# Machine-learning estimates for materials that may not exist

Im-3m Mo(100) on P-3m1 CaMg2Bi2(0001) by ML-r2SCAN+rVV10 with HSE06 band edges (remark: this method failed a lab check) -> n-type Schottky barrier height 0.28 eV
Sb2S6O21 [P-1], Ge-on-Sb substitution by ML-HSE06 (remark: further charges may be stable) -> charge-state transition level (0/−1) referenced to the VBM 2.09 eV
Y6SnSb2S3 [C2/m] by ML-r2SCAN+rVV10 -> formation enthalpy -1.72 eV atom⁻¹
SiGe(100) contacted by RhSn2 by ML-r2SCAN -> interface energy 0.74 J m-2